Formula & Symmetry & Case & Method & Remark & Result \\
\hline
Be4Te3Se & P-4m2 & N on Se's site & an ML model of the study of a defect (r²SCAN, against HSE06's band edges) & further charges may be stable & ΔH$_f$ of the defect at E$_F$ = E$_{VBM}$ + E$_g$/2 in its most favorable growth limit 1.5 eV \\
In$_2$Bi$_4$Sb$_4$PdRh & R3m & antimony–rhodium anti-site defect pair, charge: 0 & ML-DFT (r2SCAN) & - & site-exchange energy for two neighboring atoms 1.7 eV \\
IrLaH$_4$ & Cmcm & - & ML-hybrid DFT (HSE06) & - & estimated E$_g$ 0.6 eV \\
film of hexagonal Sc$_5$Si$_3$(10$\bar{1}$0) on orthorhombic Cu$_2$HgSiS$_4$(010), fit 2 & - & - & ML-r²SCAN+rVV10 with HSE06 band edges & this method failed a lab check & Schottky barrier height for electrons 0.7 eV \\
Cu$_3$K$_5$O$_4$ & P2$_1$ & - & ML-r²SCAN+U & - & shear modulus 11 GPa \\
a-(Ta$_2$O$_5$)$_{0.89}$(Al$_2$O$_3$)$_{0.06}$(La$_2$O$_3$)$_{0.05}$ & - & - & ML-DFT (r2SCAN) & a learned potential made the glass & static relative permittivity ε$_r$ 18 \\
SrO$_2$ & C2/c & Cl$_\text{O}$ defect & ML-DD-RSH-CAM & further charges may be stable & (+/0) defect level above the top of the valence band 2.9 eV \\
Y$_2$CaTe$_4$(20$\bar{1}$) slab & C2/m & - & ML-DFT (r2SCAN) & - & γ$_{surf}$ 0.3 J m⁻² \\
Ir$_2$V$_3$Sc$_9$Ca$_{15}$Sr$_3$N$_{26}$ & Pmm2 & - & ML-DFT (r2SCAN) & - & shear modulus 68 GPa \\
BaPdSe$_2$O$_6$ & C2/c & - & ML-DFT (r2SCAN) & - & effective mass of electrons 4 m₀ \\
AuNb$_6$Ta$_5$ & Immm & - & ML-DFT (r2SCAN) & - & Drude plasma energy ħΩ_p 5.1 eV \\
ZnBeTe$_2$(120) slab & Pna2$_1$ & - & ML-r²SCAN+rVV10 & - & ionization potential (IP) 5.5 eV \\
a-As$_{14}$Sb$_{17}$Se$_{69}$ (at.%) & - & - & ML-r²SCAN with HSE06's shift & a learned potential made the glass; this method failed a lab check & estimated optical band gap E$_g$ from the Tauc plot 1.3 eV \\
Re(0001)/Sr-ended SrMoO$_3$(001) & - & - & ML-r²SCAN+rVV10 & this method failed a lab check & W$_{sep}$ 1.4 J m⁻² \\
cubic BaZrO$_3$(100)/cubic NaCl(100) heterointerface & - & - & ML-r²SCAN+rVV10 with HSE06 band edges & - & valence band offset (film relative to the substrate) 0.5 eV \\
InSc$_3$O$_6$ & R$\bar{3}$ & T = 300 K & ML-DFT (r2SCAN) & - & lattice thermal conductivity without isotope scattering 12 W/(m·K) \\
Cs$_2$SiS$_3$ & C2/m & - & ML-hybrid DFT (HSE06) & - & electronic dielectric constant 3.3 \\
Bi$_4$Sn$_2$AuNi(11$\bar{2}$0) slab & P3m1 & - & ML-r²SCAN+rVV10 & - & γ$_{surf}$ 0.6 J m⁻² \\
Pb$_{0.5}$Sr$_{0.5}$TiO$_3$/Ca$_{0.5}$Ba$_{0.5}$HfO$_3$ heterojunction on a (001) SrZr$_{0.75}$Ge$_{0.25}$O$_3$ substrate & - & - & an ML model of a dielectric-dependent hybrid + spin-orbit coupling & this method failed a lab check & conduction band offset (second layer relative to the first layer) 2.0 eV \\
La$_{0.9}$Sc$_{0.1}$O$_{0.91}$N$_{0.39}$ on a GaN substrate & - & - & ML-r²SCAN with hybrid band edges & a learned potential made the glass; this method failed a lab check & conduction-edge offset (barrier for electrons) 0.6 eV \\
Al$_2$Ba$_3$As$_4$ & P1 & Al$_\text{i}$ defect & ML-hybrid DFT (HSE06) & further charges may be stable & acceptor ionization energy (0/-) 1.5 eV \\
a-Sn$_{32}$Ge$_{46}$S$_{22}$ (at.%) & - & - & ML-r²SCAN+rVV10 & a learned potential made the glass & formation energy per atom 0.0 eV/atom \\
Al$_5$Bi$_3$S$_{12}$ & Ia$\bar{3}$d & T = 300 K & ML-DFT (r2SCAN) & - & lattice thermal conductivity without isotope scattering 0.8 W/(m·K) \\
ZnCu$_6$Mn(11$\bar{2}$) slab & C2/m & - & ML-DFT (r2SCAN) & - & work function Φ 4.7 eV \\
Pt alloyed with As (T = 600 K) & - & - & ML-DFT (r2SCAN) & - & free energy of grain boundary segregation -0.7 eV \\
amorphous Si0.5Ta0.5O1.93N0.21 on GaN & - & - & ML-r²SCAN with hybrid band edges & a learned potential made the glass; this method failed a lab check & conduction-edge offset (barrier for electrons) 1.7 eV \\
Ru$_3$Ta on top of SiO$_2$ & - & - & ML-DFT (r2SCAN) & a learned potential made the glass & unrelaxed W$_{sep}$ 1.2 J m⁻² \\
monoclinic GaTc2FSi2 & C2 & - & ML-HSEsol & without LO-TO splitting & highest-frequency Γ mode without LO–TO splitting 538 1/cm \\
ScO$_3$H$_3$(11$\bar{2}$0) slab & P6$_3$/m & from the bulk band edges & ML-hybrid DFT (HSE06) & - & ionization potential (IP) 6.9 eV \\
stack of two NbAsO$_4$ monolayers & - & - & ML-r²SCAN+rVV10 & this method failed a lab check & work of separation W$_{sep}$ 0.41 J m⁻² \\
Re(0001)/ZnO(11$\bar{2}$0) & - & - & ML-r²SCAN+rVV10 & this method failed a lab check & W$_{sep}$ 1.9 J m⁻² \\
NiScSi$_3$ & I4mm & - & ML-DFT (r2SCAN) & - & Drude plasma frequency calculated with r2SCAN 4.5 eV \\